ML estimates for real and hypothetical materials

ML-r2SCAN run on Cs2Pb(SO4)2 (Cc), (10-1) surface finished: surface energy γ = 0.25 J/m²
ML-r2SCAN run on orthorhombic ErNi5B2 (013) (No. 71) finished: surface energy γ = 2.22 J/m²
ML-r2SCAN run on orthorhombic SrAs2O5 (No. 61) finished: m_h = 4.2 m0
ML-r²SCAN+rVV10 with HSE06 band edges run on Al(111) on NaTaO3(120) (orthorhombic perovskite structure) finished: n-type Schottky barrier height = -0.17 eV
ML-r2SCAN run on Pb2GaNbO6 (Fm-3m), (110) surface finished: surface energy γ = 0.88 J/m²
ML-r²SCAN with HSE06 band edges run on VNi2Ga on Ge(001) (remark: this method failed a lab check) finished: n-type Schottky barrier height = 0.48 eV
ML-r2SCAN run on amorphous SiO2/HfO2 with an oxide layer of Po, at 10.9×10¹⁴ cations/cm² (remark: a learned potential made the glass; this method failed a lab check; the HfO2 is largely crystalline) finished: ΔV_T = -0.844 V
ML-r2SCAN run on a-Si0.396B0.549N0.055:H (9 at.% H, ρ = 1.614 g/cm³) (remark: a learned potential made the glass) finished: ε_s = 11.7
ML-r2SCAN run on ZnS (001) contacted by Os finished: interfacial energy γ = 2.49 J/m²
ML-r²SCAN+rVV10 run on trigonal NaLiHg4O8F10 (No. 156), temperature: 300 finished: average LTC at 300 K excluding isotope scattering, from r2SCAN Boltzmann transport calculations = 0.87 W/m·K
ML-r2SCAN run on tetragonal Zr5Al3 (321) (No. 140) finished: E_vac − E_F = 3.82 eV
ML-r²SCAN+rVV10 with HSE06 band edges run on SrSb2O6 (11-20)/CuInS2 (101) heterojunction, fit 2 finished: VBO (SrSb2O6 − CuInS2) = -3.23 eV
ML-r2SCAN run on Rh4Ge (I4/m), (100) surface finished: E_vac − E_F = 4.61 eV
ML-HSE06 with spin–orbit coupling run on Si0.5Ge0.5/Al0.8125Ga0.1875As0.625Sb0.375 on Si0.75Ge0.25(001) (remark: this method failed a lab check) finished: VBO (Si0.5Ge0.5 − Al0.8125Ga0.1875As0.625Sb0.375) = -0.12 eV
an ML model of a learned potential run on amorphous Sc62Ti21Al17 oxide finished: ρ_mass = 3.85 g/cm³
ML-r²SCAN+rVV10 run on amorphous indium-arsenic-selenium-sulfur (19 at.% In, 25 at.% As, 47 at.% Se and 9 at.% S) (remark: a learned potential made the glass) finished: mass density ρ_m = 4.84 g/cm³
ML-r2SCAN run on trigonal Ta2Nb2In6C3 (No. 164) finished: Drude plasma frequency = 4.64 eV
ML-r²SCAN+rVV10 with HSE06 band edges run on I4/mcm TiSb2(110) on P21/c LaVO4(010) (remark: this method failed a lab check) finished: n-type Schottky barrier height = 0.73 eV
ML-r²SCAN+U run on monoclinic BiCrF5 (No. 15) finished: enthalpy of formation = -2.61 eV/atom
ML-r2SCAN run on hexagonal Ti3W10C13 (No. 174) finished: bulk modulus = 352 GPa
ML-r²SCAN+rVV10 run on amorphous hafnium-arsenic-selenium (37 at.% Hf, 43 at.% As and 20 at.% Se) (remark: a learned potential made the glass) finished: elastic modulus = 70 GPa
ML-r²SCAN+rVV10 run on TiSi2 (111) (C49 structure) with a Pd (111) overlayer (remark: this method failed a lab check) finished: interface separation energy = 4.12 J/m²
ML-r2SCAN run on KZn2P4H5 (P-1) finished: predicted electronic band gap = 2.45 eV
ML-r²SCAN+rVV10 run on orthorhombic MnGaSb2 (No. 29) finished: shear elastic modulus = 24.1 GPa